Estimates for ideal, clean interfaces

* Pm-3m PdCu3(100) on I-42d SiO2(101): ML-predicted r2SCAN+rVV10 (remark: this method failed a lab check: work of separation) work of interfacial separation 1.98 J/m^2
* Rh(111) on a Ta-terminated TaB2(0001) (aluminium diboride structure) substrate: ML-predicted r2SCAN+rVV10 (remark: this method has passed no lab check, and failed one on pairs that react) work of separation (WoS) 6.21 J/m^2
* I4/mmm TaNi2(001) on P4/nmm InBi(001): ML-predicted r2SCAN+rVV10 work of interfacial separation 2.35 J/m^2
* Ir(111) on a VSi2(11−21) (C40 structure) substrate: ML-predicted r2SCAN+rVV10 (remark: this method has passed no lab check, and failed one on pairs that react) work of separation (WoS) 4.86 J/m^2